# Predictions of a model fitted to DFT for real and hypothetical materials (not first-principles results)

At the ML-r2SCAN+rVV10 level, Y5Sb4Se (I4/m, tetragonal) shows a bulk modulus B_0 of 69 GPa.

According to ML-r2SCAN+rVV10, Rh3SbTe (Cmcm, orthorhombic) has a bulk modulus B_0 of 170 GPa.